Learned estimates of DFT results for materials that may not exist:

With ML-r2SCAN with hybrid band edges, we obtain for amorphous Al0.8In0.2O0.91N0.39 on 4H-SiC (remark: a learned potential made the glass; this method failed a lab check) an electron barrier height of -0.78 eV.
With ML-r2SCAN with hybrid band edges, we obtain for a Ti₀.₉Ba₀.₁O₁.₆₃N₀.₁₈/GaN stack (remark: a learned potential made the glass; this method failed a lab check) an electron barrier height of 0.66 eV.
With ML-r2SCAN with hybrid band edges, we obtain for a SiN₀.₅₂O₁.₂₂/GaN stack (remark: a learned potential made the glass; this method failed a lab check) an electron barrier height of 3.37 eV.
Calculations on a Hf₀.₉P₀.₁O₂.₀₅/monolayer WSe₂ stack with ML-r2SCAN with hybrid band edges (remark: a learned potential made the glass; this method failed a lab check) yield an electron barrier height of 1.55 eV.
With ML-r2SCAN with hybrid band edges, we obtain for a Ga₀.₆Lu₀.₄O₁.₉/GaN stack (remark: a learned potential made the glass; this method failed a lab check) an electron barrier height of 0.96 eV.
Calculations on amorphous Sc0.8Zr0.2O1.37N0.15 on Si with ML-r2SCAN with hybrid band edges (remark: a learned potential made the glass; this method failed a lab check) yield an electron barrier height of 1.34 eV.
Calculations on a Ba₀.₆La₀.₄O₁.₂/4H-SiC stack with ML-r2SCAN with hybrid band edges (remark: a learned potential made the glass; this method failed a lab check) yield an electron barrier height of -0.39 eV.
With ML-r2SCAN with hybrid band edges, we obtain for a Hf₀.₉P₀.₁O₂.₀₅/monolayer MoTe₂ stack (remark: a learned potential made the glass; this method failed a lab check) an electron barrier height of 1.77 eV.
With ML-r2SCAN with hybrid band edges, we obtain for a Ge₀.₉Sc₀.₁O₁.₉₅/Si stack (remark: a learned potential made the glass; this method failed a lab check) an electron barrier height of 0.65 eV.
Calculations on a LuN₀.₂₇O₁.₀₉/4H-SiC stack with ML-r2SCAN with hybrid band edges (remark: a learned potential made the glass; this method failed a lab check) yield an electron barrier height of -0.22 eV.
Calculations on amorphous Sc0.7Y0.3O0.91P0.39 on Si3Ge with ML-r2SCAN with hybrid band edges (remark: a learned potential made the glass; this method failed a lab check) yield an electron barrier height of 1.40 eV.
With ML-r2SCAN with hybrid band edges, we obtain for an Er₂Zr₂O₇/4H-SiC stack (remark: a learned potential made the glass; this method failed a lab check; 4f levels left out) an electron barrier height of 0.28 eV.
With ML-r2SCAN with hybrid band edges, we obtain for an Y₂Zr₂O₇/GaN stack (remark: a learned potential made the glass; this method failed a lab check) an electron barrier height of 1.46 eV.
With ML-r2SCAN with hybrid band edges, we obtain for a La₀.₇Si₀.₃O₁.₆₅/Ge stack (remark: a learned potential made the glass; this method failed a lab check) an electron barrier height of 3.24 eV.
With ML-r2SCAN with hybrid band edges, we obtain for a Ga₂O₃/InSb stack (remark: a learned potential made the glass; this method failed a lab check) an electron barrier height of 1.04 eV.
With ML-r2SCAN with hybrid band edges, we obtain for amorphous Ge0.9B0.1O0.43N1.01 on 4H-SiC (remark: a learned potential made the glass; this method failed a lab check) an electron barrier height of -0.13 eV.
With ML-r2SCAN with hybrid band edges, we obtain for amorphous In0.5P0.5O1.22N0.52 on 4H-SiC (remark: a learned potential made the glass; this method failed a lab check) an electron barrier height of -0.27 eV.
With ML-r2SCAN with hybrid band edges, we obtain for a Ti₀.₄Hf₀.₆O₂/InAs stack (remark: a learned potential made the glass; this method failed a lab check) an electron barrier height of 2.58 eV.
With ML-r2SCAN with hybrid band edges, we obtain for a Ge₀.₇Ta₀.₃O₁.₅₆N₀.₃₉/GaN stack (remark: a learned potential made the glass; this method failed a lab check) an electron barrier height of 1.15 eV.
With ML-r2SCAN with hybrid band edges, we obtain for a Ho₀.₇Tm₀.₃O₁.₅/GaN stack (remark: a learned potential made the glass; this method failed a lab check; 4f levels left out) an electron barrier height of 1.30 eV.
Calculations on a Zr₀.₈Al₀.₂O₁.₉/4H-SiC stack with ML-r2SCAN with hybrid band edges (remark: a learned potential made the glass; this method failed a lab check) yield an electron barrier height of 0.51 eV.
With ML-r2SCAN with hybrid band edges, we obtain for an Al₀.₈Si₀.₂O₀.₆₄N₀.₆₄/4H-SiC stack (remark: a learned potential made the glass; this method failed a lab check) an electron barrier height of 0.82 eV.
With ML-r2SCAN with hybrid band edges, we obtain for amorphous Sm0.5Zr0.5O1.5N0.17 on Ge (remark: a learned potential made the glass; this method failed a lab check; 4f levels left out) an electron barrier height of 2.19 eV.
Calculations on a Zr₀.₃Hf₀.₇O₂/Si stack with ML-r2SCAN with hybrid band edges (remark: a learned potential made the glass; this method failed a lab check) yield an electron barrier height of 1.36 eV.
With ML-r2SCAN with hybrid band edges, we obtain for a Si₀.₂Sn₀.₈O₂/InAs stack (remark: a learned potential made the glass; this method failed a lab check) an electron barrier height of 0.66 eV.
With ML-r2SCAN with hybrid band edges, we obtain for a Sc₂Zr₂O₇/InGaAs₂ stack (remark: a learned potential made the glass; this method failed a lab check) an electron barrier height of 2.56 eV.
Calculations on a Nb₂Ti₂O₉/Si stack with ML-r2SCAN with hybrid band edges (remark: a learned potential made the glass; this method failed a lab check) yield an electron barrier height of 0.15 eV.
With ML-r2SCAN with hybrid band edges, we obtain for a Sn₀.₇Al₀.₃N₁.₂₃/GaN stack (remark: a learned potential made the glass; this method failed a lab check) an electron barrier height of -0.78 eV.
With ML-r2SCAN with hybrid band edges, we obtain for a Si₀.₈Hf₀.₂O₁.₂₂N₀.₅₂/GaN stack (remark: a learned potential made the glass; this method failed a lab check) an electron barrier height of 2.89 eV.
Calculations on a Si₂B₂O₇/4H-SiC stack with ML-r2SCAN with hybrid band edges (remark: a learned potential made the glass; this method failed a lab check) yield an electron barrier height of 3.56 eV.
With ML-r2SCAN with hybrid band edges, we obtain for amorphous Be0.7Zr0.3O1.3 on monolayer WSe2 (remark: a learned potential made the glass; this method failed a lab check) an electron barrier height of 2.05 eV.
Calculations on an Al₀.₉Y₀.₁O₁.₅/monolayer MoS₂ stack with ML-r2SCAN with hybrid band edges (remark: a learned potential made the glass; this method failed a lab check) yield an electron barrier height of 2.39 eV.